Estimated by a model fitted to DFT

estimated r2SCAN+rVV10 run on InSe(0001) [P63/mmc] on top of RbLuO2(0001) finished: ideal work of separation (W_sep) = 0.29 J m⁻²
estimated r2SCAN+rVV10 run on MoB2(10-14) on top of TiAl(110) finished: ideal work of separation (W_sep) = 3.45 J m⁻²
estimated r2SCAN+rVV10 run on AlP(110) on top of PtO2(100) finished: ideal work of separation (W_sep) = 2.81 J m⁻²
estimated r2SCAN+rVV10 run on Pnma SrNbO3(010) on Pnma MgB4(001) (remark: this method failed a lab check: work of separation) finished: ideal work of separation (W_sep) = 2.25 J m⁻²
estimated r2SCAN+rVV10 run on La2SiO5(100) on top of Sr2SnS4(010) finished: ideal work of separation (W_sep) = 0.89 J m⁻²
estimated r2SCAN+rVV10 run on Fm-3m Al(111) on Pbca ZnAs(010) (remark: this method failed a lab check: work of separation) finished: ideal work of separation (W_sep) = 1.21 J m⁻²
estimated r2SCAN+rVV10 run on La(111) on BaO(110) (rock salt structure) (remark: this method failed a lab check: a work of adhesion's change between two substrates) finished: separation work = 1.51 J m⁻²
estimated r2SCAN+rVV10 run on Mo2C(101) on top of Au(100) finished: ideal work of separation (W_sep) = 3.17 J m⁻²
estimated r2SCAN+rVV10 run on tetragonal BaTiO3(100) on top of CoAl2O4(100) finished: ideal work of separation (W_sep) = 2.39 J m⁻²
estimated r2SCAN+rVV10 run on I41md NbP(103) on Pm-3m VTc(100) finished: ideal work of separation (W_sep) = 4.18 J m⁻²
estimated r2SCAN+rVV10 run on Fm-3m Al(100) on R-3m PtTe(0001) finished: ideal work of separation (W_sep) = 0.87 J m⁻²
estimated r2SCAN+rVV10 run on hexagonal CdSe(11-20) on top of Ba2ZnSb2(010) finished: ideal work of separation (W_sep) = 0.8 J m⁻²
estimated r2SCAN+rVV10 run on Th(110) on top of AlAs(110) (remark: this method failed a lab check: work of separation) finished: ideal work of separation (W_sep) = 1.95 J m⁻²
estimated r2SCAN+rVV10 run on ZrN(100) on top of MnGa(001) finished: ideal work of separation (W_sep) = 2.25 J m⁻²
estimated r2SCAN+rVV10 run on P4/mmm MnIr(110) on R-3c Ga2O3(10-11) (remark: this method failed a lab check: work of separation) finished: ideal work of separation (W_sep) = 2.17 J m⁻²
estimated r2SCAN+rVV10 run on Pnma Ir2Si(001) on C2/m MnPS3(001) (remark: this method failed a lab check: work of separation) finished: ideal work of separation (W_sep) = 0.81 J m⁻²
estimated r2SCAN+rVV10 run on MoB(001) on top of LiBr(110) (remark: this method failed a lab check: work of separation) finished: ideal work of separation (W_sep) = 0.46 J m⁻²
estimated r2SCAN+rVV10 run on InTe(110) on top of Ti3InN(100) finished: ideal work of separation (W_sep) = 1.96 J m⁻²
estimated r2SCAN+rVV10 run on MnBi(10-10) on top of AgGaSe2(101) (remark: this method failed a lab check: work of separation) finished: ideal work of separation (W_sep) = 0.66 J m⁻²
estimated r2SCAN+rVV10 run on Ti3SiC2(0001) on top of Co2FeAl(110) finished: ideal work of separation (W_sep) = 4.7 J m⁻²
estimated r2SCAN+rVV10 run on R-3m SrSn2As2(0001) on Pm-3m YB6(111) finished: ideal work of separation (W_sep) = 0.56 J m⁻²
estimated r2SCAN+rVV10 run on Pnma Cr3C2(001) on Pnma Co2Si(001) finished: ideal work of separation (W_sep) = 4.6 J m⁻²
estimated r2SCAN+rVV10 run on TiN(110) with a Pt(111) overlayer (remark: this method has passed no lab check, and failed one on pairs that react) finished: separation work = 4.02 J m⁻²
estimated r2SCAN+rVV10 run on Pt2Si(101) on top of Cu3Al(100) finished: ideal work of separation (W_sep) = 2.86 J m⁻²